Estimated by a model fitted to DFT

cubic diamond (carbon), substitutional B impurity paired with the Ni interstitial / ML-estimated HSE (remark: shallow levels aren't counted) / E(0/−) - E_VBM 3.59 eV
monoclinic hafnium oxide [P21/c], substitutional Al impurity at the Hf site paired with a substitutional Sr impurity at the Hf site / estimated HSE (remark: shallow levels aren't counted) / E(−/3−) - E_VBM 1.98 eV
bixbyite In2O3 [Ia-3], Ca on In's site next to N on O's site / ML-estimated HSE (remark: shallow levels aren't counted) / E(4+/3+) - E_VBM 0.89 eV
rutile tin dioxide, substitutional Cu impurity at the Sn site paired with a substitutional Mg impurity at the Sn site / surrogate HSE (remark: shallow levels aren't counted) / E(2−/3−) - E_VBM 2.06 eV
HfZrO4 [Pc], In on Zr's site next to Zn on Zr's site, an ordered alloy / estimated HSE / association energy (positive means attraction) for Fermi energy at the conduction band edge -0.32 eV
zinc-blende silicon carbide, substitutional P impurity at the C site paired with a substitutional Ru impurity at the C site / ML-predicted HSE / association energy (positive means attraction) for neutral pair from neutral constituents 0.04 eV
wurtzite ZnO [P63mc], Zr on Zn's site next to interstitial Mn / estimated HSE / association energy (positive means attraction) for Zr_Zn²⁺ + Mn_i⁺ ⇌ (Zr_Zn–Mn_i)³⁺ -0.93 eV
gallium nitride (GaN) [P63mc], Te–vacancy pair moving on the N sublattice, wurtzite, net charge +4 / ML-estimated r²SCAN / migration barrier 3.32 eV
disilicon dinitride oxide (Si2N2O) [Cmc21], substitutional S impurity at the N site paired with an O vacancy / ML-estimated HSE (remark: shallow levels aren't counted) / E(3+/+) - E_VBM 0.57 eV
boron nitride (BN) [P63/mmc], Cl–vacancy pair moving on the N sublattice, hexagonal, triply positive / ML-estimated r²SCAN / migration barrier 5.22 eV
monoclinic zirconia [P21/c], substitutional Mn impurity at the Zr site paired with a substitutional N impurity at the O site / surrogate HSE / association energy (positive means attraction) for neutral pair from neutral constituents 1.15 eV
w-aluminum nitride, substitutional Mn impurity at the Al site paired with a native N interstitial / ML-predicted HSE / association energy (positive means attraction) for Fermi energy at the conduction band edge -0.81 eV
diamond-cubic Ge [Fd-3m], interstitial Co next to interstitial N / ML-HSE (remark: shallow levels aren't counted) / E(+/0) - E_VBM 0.12 eV
hexagonal lanthanum oxide [P-3m1], substitutional Al impurity at the La site paired with a substitutional Sc impurity at the La site / estimated HSE (remark: shallow levels aren't counted) / E(+/0) - E_VBM 0.67 eV
β-Ga2O3 [C2/m], Cu on Ga's site next to P on O's site / estimated HSE / association energy (positive means attraction) for Cu_Ga⁰ + P_O⁵⁺ ⇌ (Cu_Ga–P_O)⁵⁺ 3.78 eV
α-alumina, substitutional K impurity at the Al site paired with a substitutional Ti impurity at the Al site / surrogate HSE / association energy (positive means attraction) for neutral pair from neutral constituents 3.5 eV